Estimated by a model fitted to DFT

compound	symmetry	case	functional	result
HfO2	Pca21	Sc at a Hf site beside a P_O substitution	estimated HSE06	binding energy, neutral complex from neutral partners 2.46 eV
BN	F-43m	nearest-neighbor pair of S substituting for N and P on the N site	ML-estimated HSE06	Fermi-level-dependent binding energy at the conduction band's bottom -0.3 eV
4H-SiC	-	Te replacing a Si atom paired with interstitial Cu	ML-HSE06	defect-pair binding energy for Te_Si(+2) + Cu_i(+1) → Te_Si–Cu_i(+3) -0.87 eV
zinc-blende ZnSe	-	1NN complex of Li substituting for Zn with one As atom in place of a host Se atom	ML-HSE06	binding energy for As_Se(0) + Li_Zn(-1) → As_Se–Li_Zn(-1) 0.2 eV
rhombohedral perovskite LaAlO3	-	gallium substituting for aluminum next to substitutional germanium on the lanthanum sublattice	ML-estimated HSE06	pair binding energy at total charge -1 0.07 eV
Si2N2O	Cmc21	B on Si's site next to O on N's site	estimated HSE06	complex binding energy with E_F at the conduction band's bottom -1.35 eV
C	Fd-3m	Ti_C-F_i pair	ML-HSE06	binding energy for E_F pinned at the conduction band's bottom 0.6 eV
SiGe, ordered as zinc blende (the real alloy is random)	-	one F atom in place of a host Si atom directly beside one O atom in an interstitial position	surrogate HSE06	binding energy at E_F = the valence band's top 0.79 eV
wurtzite ZnO	-	Sn in place of one Zn atom next to Ta on the Zn site	ML-estimated HSE06	binding energy at E_F = the conduction band's bottom 0.22 eV
alpha-quartz SiO2	P3221	C on O's site next to interstitial O	ML-HSE06	binding energy (positive if they attract) (between neutral defects) 4.55 eV
In0.5Ga0.5As, with In and Ga in alternate (001) planes (the real alloy is mostly random)	-	complex of substitutional fluorine on the arsenic sublattice and indium in place of one arsenic atom	surrogate HSE06	binding energy associated with F_As(+2) + In_As(-1) → F_As–In_As(+1) 0.99 eV
beta-Ga2O3	-	Al on Ga's site next to N on O's site	surrogate HSE06	binding energy in the neutral charge state -0.21 eV
wurtzite GaN	-	Cd on Ga's site next to W on Ga's site	surrogate HSE06	complex binding energy, Cd_Ga(-1) + W_Ga(+1) → Cd_Ga–W_Ga(0) 0.64 eV
monoclinic ZrO2	-	extra, interstitial Zr atom beside substitutional Hf on the Zr sublattice	ML-estimated HSE06	complex binding energy for total charge +4 0.2 eV
θ-Al2O3	-	1NN complex of Be at an interstitial site with a vacant O site	surrogate HSE06	energy lowering upon pairing, v_O(-1) + Be_i(0) → v_O–Be_i(-1) 0.8 eV
MgO	Fm-3m	In_Mg-N_O complex	ML-estimated HSE06	charge-neutral pair binding energy 4.65 eV